Surrogate-model predictions

[ML-estimated hybrid DFT (HSE06)] hexagonal BN, (Oᵢ–Ca_B) defect complex (remark: shallow levels aren't counted): transition level above valence band (0/-1) = 2.31 eV
[ML-predicted hybrid DFT (HSE06)] Si, (Naᵢ–Clᵢ) defect complex: binding energy (positive if they attract) (between neutral defects) = 0.6 eV
[ML-predicted hybrid DFT (HSE06)] α-Al₂O₃, vanadium at an interstitial site adjacent to a C-on-O substitution (remark: shallow levels aren't counted): transition level below conduction band (-1/-2) = 0.45 eV
[ML-estimated hybrid DFT (HSE06)] hexagonal La2O3 (P-3m1), As on O's site next to Ga on O's site (remark: shallow levels aren't counted): transition level below conduction band (+2/0) = 2.39 eV
[estimated hybrid DFT (HSE06)] sinoite (Si₂N₂O), (Sb_Si–Ca_Si) defect complex: binding energy (positive if they attract) (Ca_Si(-1) + Sb_Si(+1) → Ca_Si–Sb_Si(0)) = 1.19 eV
[estimated DFT (r2SCAN)] ZnSe, vacancy-assisted diffusion of substitutional W on Zn sites, neutral charge state: migration barrier = 1.86 eV
[ML-predicted hybrid DFT (HSE06)] zinc-blende GaP (F-43m), In on Ga's site next to interstitial Cr (remark: shallow levels aren't counted): transition level above valence band (+2/+1) = 0.18 eV
[ML-DFT (r2SCAN)] anatase TiO₂, Fe diffusing interstitially, neutral charge state: migration barrier = 0.66 eV
[estimated hybrid DFT (HSE06)] cubic In₂O₃, (Mnᵢ–Zr_In) defect complex: binding energy (positive if they attract) (Fermi level at mid-gap) = -0.72 eV
[ML-hybrid DFT (HSE06)] tetragonal SrTiO3 (I4/mcm), Ta on Sr's site next to Te on O's site (remark: shallow levels aren't counted): transition level above valence band (+7/+5) = 0.83 eV
[estimated hybrid DFT (HSE06)] 4H-SiC (P6₃mc, no. 186), (Naᵢ–Be_Si) defect complex: binding energy (positive if they attract) (between neutral defects) = 3.91 eV
[ML-hybrid DFT (HSE06)] cassiterite (SnO₂), (Cu_Sn–Be_Sn) defect complex: binding energy (positive if they attract) (Be_Sn(0) + Cu_Sn(0) → Be_Sn–Cu_Sn(0)) = 1.47 eV